Predictions of a model fitted to DFT (not calculations):

ML-r²SCAN+rVV10 with HSE06 band edges run on film of tetragonal AgInSe₂(110) on skutterudite IrAs₃(110) finished: band offset VBM(film) − VBM(substrate) = -1.18 eV
ML-r²SCAN+rVV10 with HSE06 band edges run on film of rhombohedral RbNdO₂(10-14) on cubic BAs(110) (remark: 4f levels left out) finished: band offset VBM(film) − VBM(substrate) = -0.42 eV
ML-r²SCAN+rVV10 with HSE06 band edges run on Pnma LaBO3(011) on I-42m NiSi3P4(101) finished: band offset VBM(film) − VBM(substrate) = -2.23 eV
ML-r²SCAN+rVV10 with HSE06 band edges run on film of cubic CaTe(100) on cubic InP(110), lattice match 2 finished: band offset VBM(film) − VBM(substrate) = 0.20 eV
ML-r²SCAN+rVV10 with HSE06 band edges run on film of monoclinic Zn₂V₂O₇(110) on tetragonal Si₃Ge(112) [diamond structure (110)] finished: band offset VBM(film) − VBM(substrate) = -2.87 eV
ML-r²SCAN+rVV10 with HSE06 band edges run on I-42m Cu2ZnSiTe4(110) on P212121 BaSiO3(001) finished: band offset VBM(film) − VBM(substrate) = 2.83 eV
ML-r²SCAN+rVV10 with HSE06 band edges run on film of tetragonal FeF₂(110) on cubic InP(110) finished: band offset VBM(film) − VBM(substrate) = -0.41 eV
ML-r²SCAN+rVV10 with HSE06 band edges run on film of tetragonal InGaP₂(112) [zincblende (110)] on tetragonal Cu₂ZnGeS₄(001) finished: band offset VBM(film) − VBM(substrate) = -0.29 eV
ML-r²SCAN+rVV10 with HSE06 band edges run on Pca21 PtGeSe(010) on R3m MoS2(0001) finished: band offset VBM(film) − VBM(substrate) = -0.13 eV
ML-r²SCAN+rVV10 with HSE06 band edges run on film of fluorite CaF₂(111) on tetragonal AgTaF₆(001) finished: band offset VBM(film) − VBM(substrate) = -1.35 eV
ML-r²SCAN+rVV10 with HSE06 band edges run on film of zircon-type CaCrO₄(100) on cubic FeS₂(100) finished: band offset VBM(film) − VBM(substrate) = -2.17 eV
ML-r²SCAN+rVV10 with HSE06 band edges run on film of cubic Tl₂PtCl₆(111) on SiO₂(001) (P4₁2₁2), lattice match 3 finished: band offset VBM(film) − VBM(substrate) = 1.67 eV
ML-r²SCAN+rVV10 with HSE06 band edges run on Pbcn Rh2O3(010) on R-3c LaAlO3(01-12), fit 3 finished: band offset VBM(film) − VBM(substrate) = 0.37 eV
ML-r²SCAN+rVV10 with HSE06 band edges run on film of rock-salt KF(100) on orthorhombic Te₂SO₇(010) finished: band offset VBM(film) − VBM(substrate) = 1.65 eV
ML-r²SCAN+rVV10 with HSE06 band edges run on R-3c LaAlO3(01-12) on C2/c NdNbO4(110) (remark: 4f levels left out) finished: band offset VBM(film) − VBM(substrate) = 1.06 eV
ML-r²SCAN+rVV10 with HSE06 band edges run on film of rhombohedral RbSmO₂(0001) on orthorhombic Rb₂PtS₂(001) (remark: 4f levels left out) finished: band offset VBM(film) − VBM(substrate) = -1.15 eV
ML-r²SCAN+rVV10 with HSE06 band edges run on film of cubic CuI(110) on wolframite InNbO₄(010) finished: band offset VBM(film) − VBM(substrate) = 2.67 eV
ML-r²SCAN+rVV10 with HSE06 band edges run on film of cubic AlP(110) on monoclinic ZnSiO₃(110) finished: band offset VBM(film) − VBM(substrate) = 2.42 eV
ML-r²SCAN+rVV10 with HSE06 band edges run on Fd-3m MgAl2O4(110) on Pm-3m KMgH3(110) finished: band offset VBM(film) − VBM(substrate) = -1.77 eV
ML-r²SCAN+rVV10 with HSE06 band edges run on Cmc21 Gd3GaO6(110) on P-3m1 HfSe2(0001) (remark: 4f levels left out) finished: band offset VBM(film) − VBM(substrate) = -0.46 eV
ML-r²SCAN+rVV10 with HSE06 band edges run on film of cubic Rb₂SnCl₆(111) on orthorhombic Ag₂GeO₃(001) finished: band offset VBM(film) − VBM(substrate) = -2.26 eV
ML-r²SCAN+rVV10 with HSE06 band edges run on film of tetragonal Ba₂ZrO₄(001) on chalcopyrite CuBS₂(103), lattice match 4 finished: band offset VBM(film) − VBM(substrate) = 0.21 eV
ML-r²SCAN+rVV10 with HSE06 band edges run on film of tetragonal Bi₂O₂Te(112) on cubic Si(110) finished: band offset VBM(film) − VBM(substrate) = -0.14 eV
ML-r²SCAN+rVV10 with HSE06 band edges run on R-3m RbDyS2(11-20) on C2/m In2Si2O7(010) (remark: 4f levels left out) finished: band offset VBM(film) − VBM(substrate) = 2.15 eV
ML-r²SCAN+rVV10 with HSE06 band edges run on P-421m BaTe3(001) on Fm-3m RbCl(100) finished: band offset VBM(film) − VBM(substrate) = 0.87 eV
ML-r²SCAN+rVV10 with HSE06 band edges run on P63mc CdS(10-10) on F-43m InSb(110) finished: band offset VBM(film) − VBM(substrate) = -1.61 eV
ML-r²SCAN+rVV10 with HSE06 band edges run on Fm-3m SrO(100) on Fm-3m Li2Se(110) finished: band offset VBM(film) − VBM(substrate) = -0.81 eV
ML-r²SCAN+rVV10 with HSE06 band edges run on film of orthorhombic Bi₂O₂S(110) on rhombohedral Al₂O₃(0001) finished: band offset VBM(film) − VBM(substrate) = 1.71 eV
ML-r²SCAN+rVV10 with HSE06 band edges run on film of cubic GaSb(110) on cubic MgS(100), lattice match 2 finished: band offset VBM(film) − VBM(substrate) = 1.41 eV
ML-r²SCAN+rVV10 with HSE06 band edges run on film of β-FeSi₂(110) on monoclinic As₂Te₃(100) finished: band offset VBM(film) − VBM(substrate) = -0.05 eV
ML-r²SCAN+rVV10 with HSE06 band edges run on Pnma AlO2H(100) on P63/mmc GaS(0001) finished: band offset VBM(film) − VBM(substrate) = -1.80 eV
ML-r²SCAN+rVV10 with HSE06 band edges run on film of β-TeO₃(01-12) on rhombohedral InSe(0001) finished: band offset VBM(film) − VBM(substrate) = -2.87 eV